Values estimated by a neural network for possibly hypothetical materials:

ML-r2SCAN predicts that MgAl24Ni12W7 (P3m1) has a bulk elastic modulus of 165 GPa. ML-r2SCAN+rVV10 predicts that a TiAl(101)/fluorite-structured CdF₂(110) stack (remark: this method failed a lab check) has a work of separation W_sep of 2.16 J/m^2. ML-r2SCAN gives intermetallic BaNiSn₂ (Cmcm) a bulk elastic modulus of 57 GPa. ML-r2SCAN gives the (110) surface plane of iridium gallium boride (Ir₆Ga₂B) (Fm-3m) a workfunction of 4.88 eV. ML-r2SCAN predicts that Sc₃As₂Te (I4/mmm) has a modulus of elasticity in shear of 54 GPa. ML-RPBE predicts that the (110) surface of La2Lu4Se3S6 (Pccm) has an oxygen adsorption energy calculated with the RPBE functional of 0.28 eV. ML-RPBE predicts that the (101) surface plane of lanthanum platinum nitride (La₂PtN₂) (I4/mmm) has a hydrogen adsorption energy calculated with the RPBE functional of -0.50 eV. ML-r2SCAN predicts that Sc₆Si₁₀O₂₉ (C2) has a static dielectric constant κ of 8.9. ML-r2SCAN gives V3W4Mo (P4/mmm) a bulk elastic modulus of 271 GPa. ML-r2SCAN gives Al₀.₄₇Si₀.₃₇Y₀.₁₆O₁.₃₉₉N₀.₁₉₁ glass (remark: a learned potential made the glass) a per-atom formation energy of -2.90 eV/atom. ML-r2SCANh gives Na2PrIO6 (P21/c) (remark: without LO-TO splitting) a highest Γ-point phonon frequency of 775 cm⁻¹. ML-r2SCAN+rVV10 predicts that a (100)-oriented CsK₇SiTe₇S₂ surface (P-1) has a surface energy of 0.26 J/m^2. ML-r2SCAN predicts that Ta₃BN₄ (P4₂/n) has a formation energy of -1.03 eV/atom. ML-r2SCAN predicts that 4H-SiC(000-1) covered by Y₃Si₅ has an interface energy per unit area of 1.61 J/m^2. ML-HSE06 gives Sn₂OClF (Cmme) a predicted bandgap energy of 2.70 eV. ML-r2SCAN+rVV10 with HSE06 band edges predicts that the orthorhombic LaGaO₃(110)/hexagonal AlN(10-10) interface has a band offset VBM(LaGaO₃) − VBM(AlN) of -1.28 eV.